Machine-learning estimates, not calculations

Compound & Symmetry & Case & Method & Result \\
\hline
β-Ga2O3 & - & complex of C in place of one Ga atom and a Zr atom occupying a Ga site & ML-predicted HSE06 & complex binding energy, C_Ga(+2) + Zr_Ga(+1) → C_Ga–Zr_Ga(+3) -0.27 eV \\
wurtzite AlN & - & first-neighbour pair formed by a single Fe atom replacing Al and Ge substituting for Al & ML-predicted HSE06 & binding energy (positive if they attract) (Fe_Al(-1) + Ge_Al(-1) → Fe_Al–Ge_Al(-2)) -0.07 eV \\
monoclinic ZrO2 & P21/c & nearest-neighbor pair of gallium at a zirconium site and beryllium substituting for zirconium & surrogate HSE06 & binding energy, neutral complex from neutral partners 1.2 eV \\
ferroelectric orthorhombic HfO2 & - & As on Hf's site next to interstitial F & ML-HSE06 & binding energy of the pair in charge state +2 0.25 eV \\
HfZrO4 & Pc & complex of substitutional Sc on the Hf site and the Li interstitial at nearest-neighbour separation, an ordered alloy & ML-HSE06 & binding energy for E_F pinned at the conduction band's bottom 0.07 eV \\
α-quartz SiO2 & - & nearest-neighbour pair of the Si monovacancy and Na at an interstitial site & surrogate HSE06 & pair binding energy at total charge 0 2.47 eV \\
wurtzite BeO & P63mc & Mo substituting for Be immediately neighbouring Mo substituting for Be & ML-HSE06 & binding energy of the neutral pair 1.5 eV \\
crystalline InGaZnO4, with Ga and Zn ordered in rows & - & nearest-neighbor pair of a vacant O site and Hf in place of one Ga atom & ML-predicted HSE06 & complex binding energy for total charge +3 -0.69 eV \\
4H-SiC & - & Sc-on-Si substitution and the As-on-C substitution on neighbouring sites & estimated HSE06 & binding energy with pair and constituents neutral 3.24 eV \\
h-BN & P63/mmc & Cu_B-Co_i pair & surrogate HSE06 & binding energy (positive if they attract) (Cu_B(0) + Co_i(+1) → Cu_B–Co_i(+1)) 3.16 eV \\
α-Al2O3 & R-3c & Fe on Al's site next to interstitial Li & ML-estimated HSE06 & binding energy (positive if they attract) (Fe_Al(-1) + Li_i(+1) → Fe_Al–Li_i(0)) 0.84 eV \\
silicon & - & nearest-neighbor pair of a Li interstitial and Te in place of one Si atom & ML-HSE06 & binding energy of the complex formed via Te_Si(+1) + Li_i(+1) → Te_Si–Li_i(+2) -0.24 eV \\
rutile TiO2 & - & Si on the O site paired with a Co_i interstitial & surrogate HSE06 & fixed-charge binding energy for Si_O(+2) + Co_i(+1) → Si_O–Co_i(+3) 0.63 eV \\
diamond & - & nearest-neighbor pair of interstitial manganese and substitutional germanium on the carbon sublattice & surrogate HSE06 & energy gain upon Ge_C(0) + Mn_i(0) → Ge_C–Mn_i(0) 0.57 eV \\
wurtzite GaN & - & Te replacing a N atom next to a V_Ga vacancy & estimated HSE06 & stabilization energy of the pair in Te_N(+1) + v_Ga(-1) → Te_N–v_Ga(0) 4.2 eV \\
c-In2O3 & - & Ti_In-Mn_i complex & ML-HSE06 & defect-pair binding energy for Ti_In(+1) + Mn_i(+2) → Ti_In–Mn_i(+3) -0.49 eV \\
CuAu-I ordered InGaAs2 & P-4m2 & one H atom in an interstitial position and Na occupying one In site side by side, an ordered alloy & estimated HSE06 & binding energy (positive if they attract) (Na_In(-2) + H_i(+1) → Na_In–H_i(-1)) 1.09 eV \\
zinc-blende InP & - & Ca on In's site next to interstitial F & ML-HSE06 & energy gain upon Ca_In(-1) + F_i(-1) → Ca_In–F_i(-2) 0.04 eV \\
wurtzite ZnO & - & nearest-neighbour configuration of an extra Li atom between lattice sites and the Li interstitial & ML-predicted HSE06 & binding energy in the neutral charge state -0.32 eV \\
zinc-blende GaAs & - & nearest-neighbor pair of W on the Ga site and Sn in place of one Ga atom & ML-estimated HSE06 & stabilization energy of the pair in Sn_Ga(+1) + W_Ga(0) → Sn_Ga–W_Ga(+1) 0.05 eV \\
rhombohedral LaAlO3 & R-3c & complex of a Re atom occupying an Al site and a V_O vacancy & ML-HSE06 & binding energy, neutral complex from neutral partners 1.1 eV \\
rutile SnO2 & - & substitutional B on the Sn sublattice next to substitutional Te on the O sublattice & estimated HSE06 & binding energy for E_F pinned at the conduction band's bottom 1.42 eV \\
molybdenite (MoS2) & P63/mmc & oxygen interstitial beside iron replacing a molybdenum atom & ML-predicted HSE06 & binding energy of the pair in charge state 0 0.05 eV \\